# Surrogate-model predictions for known or invented materials

[ML-r2SCAN] Ta5GeB2 (space group I4/mcm), (102) surface: surface energy = 3.07 J m-2
[ML-r2SCAN] trigonal Ta3BiO9(0001) surface (space group P-3m1): surface energy = 0.47 J m-2
[ML-r2SCAN] trigonal Be3Zn2Ge (space group P-3m1): predicted VBM–CBM gap = 0.00 eV
[ML-r2SCAN+U+rVV10] triclinic CoUZrFrI6Br3 (space group P-1): effective mass of holes = 17.4 m0